Rough figures, taken from calculations and perturbed at random

The B-Ge pair (B_{C}–Ge_{Si}) in 4H-SiC [P63mc] was studied in approximate HSE, where its complex binding energy for B_{C} (q = +1) + Ge_{Si} (q = 0) -> (B_{C}-Ge_{Si}) (q = +1) (energy cost of separating the pair) equals 0.45 eV.
The C-F pair (C_{Al}–F_{O}) in α-Al2O3 [R-3c] was studied in approximate HSE (remark: C_Al–F_O(-3) has rearranged away from the named sites; C_Al–F_O can rearrange into a lower defect), where its ε(0/3-) − Ev equals 5.49 eV.